Machine-learning estimates, not calculations

Crystal; Symmetry; System; Functional; Remark; Result
SiO₂; P3₂21; interstitial yttrium diffusion, α-quartz, charge state +3; ML-estimated r2SCAN; -; migration barrier 0.6 eV
monoclinic ZrO2; P21/c; C on O's site next to a vacancy of Zr; estimated HSE06; shallow levels aren't counted; Ec − ε(-2/-6) 0.95 eV
ceria (cerium dioxide); Fm-3m; interstitial N atom complexed with Mn substituting for Ce; ML-HSE06; -; association energy for Mn_Ce[-1] + Nᵢ[-1] ⇌ (Mn_Ce–Nᵢ)[-2] (positive if bound) 0.97 eV
monoclinic HfO2; P21/c; W on Hf's site next to interstitial Na; ML-estimated HSE06; -; association energy for W_Hf[+2] + Naᵢ[+1] ⇌ (W_Hf–Naᵢ)[+3] (positive if bound) -0.21 eV
Si₃N₄; P6₃/m; interstitial oxygen diffusion, β-phase, charge state +2; surrogate r2SCAN; -; migration barrier 1.23 eV
bixbyite In₂O₃; -; nearest-neighbor S_O–Na_In pair; ML-estimated HSE06; -; association energy for neutral defects (positive if bound) 3.61 eV
rutile SnO₂; P4₂/mnm; nearest-neighbor Mnᵢ–Mg_Sn pair; ML-HSE06; shallow levels aren't counted; ε(+3/+2) − Ev 0.24 eV
Cu₂O; Pn3̄m; interstitial indium diffusion, cuprite, charge state +1; surrogate r2SCAN; -; migration barrier 0.42 eV
TiO₂; I4₁/amd; vacancy-assisted diffusion of substitutional iron on titanium sites, anatase, charge state -5; surrogate HSE06; -; migration barrier 2.07 eV
β-Ga₂O₃; C2/m; nearest-neighbor Cuᵢ–Mg_Ga pair; estimated HSE06; -; association energy for neutral defects (positive if bound) 4.06 eV
diamond (C); -; nearest-neighbor Niᵢ–Si_C pair; surrogate HSE06; -; association energy for Fermi level at the valence band maximum (positive if bound) 0.16 eV
α-Al₂O₃; R3̄c; nearest-neighbor Zr_Al–P_O pair; estimated HSE06; shallow levels aren't counted; ε(+3/+2) − Ev 1.56 eV
AlN; -; nearest-neighbor Nᵢ–Se_N pair; ML-HSE06; -; association energy for Se_N[+1] + Nᵢ[-1] ⇌ (Se_N–Nᵢ)[0] (positive if bound) 0.97 eV
Ge; -; nearest-neighbor Hᵢ–Coᵢ pair; estimated HSE06; -; association energy for Fermi level at the valence band maximum (positive if bound) 0.08 eV
MgO; -; nearest-neighbor Naᵢ–La_Mg pair; surrogate HSE06; -; association energy for Fermi level in the middle of the gap (positive if bound) -0.42 eV
zinc-blende GaSb; F-43m; Be on Ga's site next to Cl on Sb's site; estimated HSE06; -; association energy for Be_Ga[-1] + Cl_Sb[+1] ⇌ (Be_Ga–Cl_Sb)[0] (positive if bound) 0.5 eV